NaAlTi3O8 [Cm] by ML-r2SCAN+U => shear modulus of elasticity 69 GPa
AlSb3F18 [P222] by ML-r2SCAN+rVV10 (remark: without LO-TO splitting) => highest optical phonon frequency at Γ 793 cm-1
C6H6Cl4O8 [P-1] by ML-r2SCAN+rVV10 => predicted E_g 3.42 eV
Rb4Ag2BiAs [R3] by ML-HSEsol => low-frequency dielectric constant 10.7
Ti32CuC28 [R32] by ML-PBEsol => predicted E_g 0.00 eV
(0001)-oriented Nb3Co7Sb2 surface [P63/mmc] by an ML model of the study of adsorption in HSE06 (starting from r2SCAN's structures) => OH adsorption energy (HSE06) -0.54 eV
Ba4P2O [I4/mmm], chlorine on the oxygen site (Cl_{O}) by ML-r2SCAN with HSE06 band edges (remark: further charges may be stable) => charge-state transition level (0/-) referenced to the VBM 1.74 eV
ThP2O7 (thorium diphosphate) [P1] by ML-r2SCAN, quasi-harmonic to first order => average linear CTE at room temperature (r2SCAN) 4.1 ppm/°C
Gd3Nb4O3 [C2/m], neutral niobium vacancy (V_{Nb}), Nb-rich by ML-r2SCAN => energy of formation 1.80 eV
orthorhombic PtGe (011) on a cubic CaS (100) substrate by ML-r2SCAN+rVV10 (remark: this method failed a lab check) => work of separation 0.67 J m-2
Nd2MoAl [F-43m] by ML-r2SCAN => bulk modulus B_0 71 GPa
RbPaTiO5 [C2/c] by ML-r2SCAN => ε_∞ 3.63
Tl6Si2O7 [P21/c], neutral O vacancy, O-rich by ML-r2SCAN => energy of formation 4.50 eV
ZrS3 monolayer in contact with Nb2CS2 by ML-r2SCAN+rVV10 with HSE06 band edges (remark: this method failed a lab check) => n-type SBH 1.04 eV
HfW2O8 (hafnium tungstate) [P213], aluminum on the hafnium site (Al_{Hf}) by ML-HSE06 (remark: further charges may be stable) => charge-state transition level (0/-) referenced to the VBM 1.38 eV
Mn3Co2Ni3SbSe9 [Ima2] by ML-HSE06 => predicted E_g 0.18 eV
(10-10)-oriented AlZr4C3 surface [P63/mmc] by ML-r2SCAN => E_ads(H) from r2SCAN -0.98 eV
Nb7PbAu7F44 [P31c] by ML-r2SCAN and HSE06 => low-frequency dielectric constant 7.2
amorphous Al0.48Zn0.38W0.14O1.52 by ML-r2SCAN+rVV10 (remark: a learned potential made the glass) => modulus of elasticity 99 GPa
ScRe2/InAlAs2 (001) by ML-r2SCAN => interfacial energy γ 0.30 J m-2
Ba2Ag2ThS5 [C2/m] by ML-r2SCAN => shear modulus of elasticity 23.9 GPa
Ti2Hg2In [P4/m] by ML-r2SCAN => formation energy -0.11 eV atom⁻¹
cubic Ir (100) on a tetragonal AlGaAs2 (100) [zincblende (110)] substrate by ML-r2SCAN+rVV10 (remark: this method failed a lab check) => work of separation 3.72 J m-2
BiMn2SnO6 [P1] by ML-r2SCAN+U => hole effective mass m_h* 4.0 m_0
Cd4BeSe5 [I-4c2], gallium on the cadmium site (Ga_{Cd}) by ML-r2SCAN with HSE06 band edges (remark: further charges may be stable) => charge-state transition level (+/0) referenced to the VBM 1.90 eV
TiMn3Sb4I2Br2 [R3m] by ML-r2SCAN+U+rVV10 => hole effective mass m_h* 0.84 m_0
interface of In0.25Al0.75P with In0.4375Al0.5625As on a (001) InP substrate by ML-HSE06 with spin–orbit coupling (remark: this method failed a lab check) => valence band offset ΔE_v (positive if lower in the second layer) -0.26 eV
NaTl2PuF6 [C2/m] by ML-r2SCAN+D4 => formation energy -2.97 eV atom⁻¹
(102)-oriented Pd2Pt2Zn5Au11 surface [P4/mmm] by ML-RPBE => adsorption energy of atomic oxygen at the GGA-RPBE level 1.51 eV
YCoGe5 [P4/mmm] by ML-r2SCAN => room-temperature resistivity 30.6 μΩ-cm
Sr2La2As3 [R-3m] by ML-r2SCAN => bulk modulus B_0 29.5 GPa
P63/mmc BN(0001) on Pmc21 ScAlN2(010) [wurtzite (10-10)], fit 2 by ML-r2SCAN+rVV10 (remark: this method failed a lab check) => work of separation 0.64 J m-2